Ta5Sb4/Si(001) was studied in ML-r2SCAN with HSE06 band edges (remark: this method failed a lab check), where its Ec − EF at the interface equals 0.5 eV.
ZrB12/InP(001) was studied in ML-r2SCAN with HSE06 band edges (remark: this method failed a lab check), where its Ec − EF at the interface equals 0.2 eV.
Re2P/Ga2AsP(001) was studied in ML-r2SCAN with HSE06 band edges (remark: this method failed a lab check), where its Ec − EF at the interface equals 1.1 eV.
Within ML-r2SCAN with HSE06 band edges, Gd3Si5 on AlGaN2(10-10) (remark: this method failed a lab check; 4f levels left out) is found to have an Ec − EF at the interface of 1.6 eV.
V2AlC/Ge(111) was studied in ML-r2SCAN with HSE06 band edges (remark: this method failed a lab check), where its Ec − EF at the interface equals 0.6 eV.
Ir on H-terminated diamond(111) was studied in ML-r2SCAN with HSE06 band edges (remark: this method failed a lab check), where its Ec − EF at the interface equals 4.8 eV.
Within ML-r2SCAN with HSE06 band edges, HfPd3/AlN(0001) (remark: this method failed a lab check) is found to have an Ec − EF at the interface of 2.8 eV.
Cr3Ga/α-Ga2O3(0001) was studied in ML-r2SCAN with HSE06 band edges (remark: this method failed a lab check), where its Ec − EF at the interface equals 1.0 eV.
Within ML-r2SCAN with HSE06 band edges, AuZn/SiGe(001) (remark: this method failed a lab check) is found to have an Ec − EF at the interface of 0.8 eV.
Au3Cu/CdZnTe2(001) was studied in ML-r2SCAN with HSE06 band edges (remark: this method failed a lab check), where its Ec − EF at the interface equals 0.7 eV.
Ta3B4/AlN(000-1) was studied in ML-r2SCAN with HSE06 band edges (remark: this method failed a lab check), where its Ec − EF at the interface equals 2.2 eV.
Within ML-r2SCAN with HSE06 band edges, ScNi2/InAlP2(001) (remark: this method failed a lab check) is found to have an Ec − EF at the interface of 0.8 eV.
Within ML-r2SCAN with HSE06 band edges, PdGa/AlN(000-1) (remark: this method failed a lab check) is found to have an Ec − EF at the interface of 3.2 eV.
Within ML-r2SCAN with HSE06 band edges, ZrAl3/GaN(000-1) (remark: this method failed a lab check) is found to have an Ec − EF at the interface of 0.5 eV.
NbCr2/Si(111), with Ga segregation was studied in ML-r2SCAN with HSE06 band edges (remark: this method failed a lab check), where its Ec − EF at the interface equals 0.5 eV.
BePd/AlN(0001) was studied in ML-r2SCAN with HSE06 band edges (remark: this method failed a lab check), where its Ec − EF at the interface equals 3.0 eV.